Surrogate-model predictions

Within ML-r2SCAN+rVV10, Ir(111)/MoSi2(001) (molybdenum disilicide structure) (remark: this method has passed no lab check, and failed one on pairs that react) is found to have a separation work of 4.83 J/m^2.

Pm-3m TiRe(111) on P63/mmc Co(0001) was studied in ML-r2SCAN+rVV10, where its ideal work of separation (W_sep) equals 4.43 J/m^2.

PrB6(111) on NiTe2(0001) was studied in ML-r2SCAN+rVV10, where its ideal work of separation (W_sep) equals 0.68 J/m^2.

Within ML-r2SCAN+rVV10, Ra(110) on TiTe2(0001) is found to have an ideal work of separation (W_sep) of 1.1 J/m^2.

Within ML-r2SCAN+rVV10, Pm-3m TiTc(100) on I41/amd Mo2N(101) is found to have an ideal work of separation (W_sep) of 5.9 J/m^2.

Within ML-r2SCAN+rVV10, Hf(0001)/Li-ended LiAlO2(101) (γ-LiAlO2 structure) (remark: this method failed a lab check: a work of adhesion's change between two substrates) is found to have a separation work of 1.46 J/m^2.

Within ML-r2SCAN+rVV10, VRh3(111) on BeO2H2(101) (remark: this method failed a lab check: work of separation) is found to have an ideal work of separation (W_sep) of 0.82 J/m^2.

Within ML-r2SCAN+rVV10, TiN(001)/Ta2O5(110) (B-type pentoxide structure) (remark: this method failed a lab check: a work of adhesion's change between two substrates) is found to have a separation work of 1.56 J/m^2.

Within ML-r2SCAN+rVV10, Pd(110) on Ta4N5(001) is found to have an ideal work of separation (W_sep) of 2.9 J/m^2.

Within ML-r2SCAN+rVV10, Pnma PtSi(011) on Cm ScAl3N4(010) [wurtzite (11-20)] (remark: this method failed a lab check: work of separation) is found to have an ideal work of separation (W_sep) of 2.25 J/m^2.

P42/mnm CrO2(110) on P2/c InTaO4(11-1) was studied in ML-r2SCAN+rVV10 (remark: this method failed a lab check: work of separation), where its ideal work of separation (W_sep) equals 0.99 J/m^2.

I-42d ZnGeAs2(100) on Fd-3m Si(100) was studied in ML-r2SCAN+rVV10, where its ideal work of separation (W_sep) equals 1.6 J/m^2.

Within ML-r2SCAN+rVV10, P4/mbm Ta3B2(100) on C2/c BiO2(111) (remark: this method failed a lab check: work of separation) is found to have an ideal work of separation (W_sep) of 6.03 J/m^2.

Mo(110) on GaO2H(100) was studied in ML-r2SCAN+rVV10 (remark: this method failed a lab check: work of separation), where its ideal work of separation (W_sep) equals 1.38 J/m^2.

Within ML-r2SCAN+rVV10, Nb4N5(001) on VNi3(001) is found to have an ideal work of separation (W_sep) of 3.36 J/m^2.

Within ML-r2SCAN+rVV10, Dy(0001) on LaRh2(111) is found to have an ideal work of separation (W_sep) of 2.83 J/m^2.

In(001) on MgAu(111) was studied in ML-r2SCAN+rVV10, where its ideal work of separation (W_sep) equals 1.6 J/m^2.

P4/mmm MnGa(001) on F-43m GaAs(110) was studied in ML-r2SCAN+rVV10 (remark: this method failed a lab check: work of separation), where its ideal work of separation (W_sep) equals 2.26 J/m^2.

Within ML-r2SCAN+rVV10, Ba3TiS5(001) on tetragonal GeO2(100) is found to have an ideal work of separation (W_sep) of 0.89 J/m^2.

I4/mmm MoSi2(110) on Pm-3n Nb3Sn(100) was studied in ML-r2SCAN+rVV10, where its ideal work of separation (W_sep) equals 3.49 J/m^2.

Within ML-r2SCAN+rVV10, Pm-3m TiRu(111) on P63/mmc Hf2S(0001) is found to have an ideal work of separation (W_sep) of 4.8 J/m^2.

Within ML-r2SCAN+rVV10, V8N(100) on K2Se(111) (remark: this method failed a lab check: work of separation) is found to have an ideal work of separation (W_sep) of 0.97 J/m^2.

Within ML-r2SCAN+rVV10, Fe2B(001) on ThRh3(100) is found to have an ideal work of separation (W_sep) of 5.12 J/m^2.

Cmcm YGe3(010) on R-3m NaHoS2(0001) was studied in ML-r2SCAN+rVV10 (remark: this method failed a lab check: work of separation), where its ideal work of separation (W_sep) equals 0.99 J/m^2.

V3B4(001) on LaSb(100) was studied in ML-r2SCAN+rVV10, where its ideal work of separation (W_sep) equals 2.27 J/m^2.

Na2Te(111) on MgAl2Se4(0001) was studied in ML-r2SCAN+rVV10, where its ideal work of separation (W_sep) equals 0.18 J/m^2.

AlTi4N3(0001) on RbNdSe2(10-14) was studied in ML-r2SCAN+rVV10 (remark: this method failed a lab check: work of separation), where its ideal work of separation (W_sep) equals 1.56 J/m^2.

Within ML-r2SCAN+rVV10, Cr5B3(101) on SrCu2O2(101) (remark: this method failed a lab check: work of separation) is found to have an ideal work of separation (W_sep) of 2.54 J/m^2.

Within ML-r2SCAN+rVV10, BaCl2(001) on SrIn2O4(001) is found to have an ideal work of separation (W_sep) of 0.73 J/m^2.

WC(10-10) on MgF2(100) was studied in ML-r2SCAN+rVV10 (remark: this method failed a lab check: work of separation), where its ideal work of separation (W_sep) equals 0.48 J/m^2.

Within ML-r2SCAN+rVV10, monoclinic Al2O3(100) on SnF4(001) is found to have an ideal work of separation (W_sep) of 0.24 J/m^2.

Within ML-r2SCAN+rVV10, Cmc21 BaMgF4(010) on Pa-3 PtP2(110) is found to have an ideal work of separation (W_sep) of 0.45 J/m^2.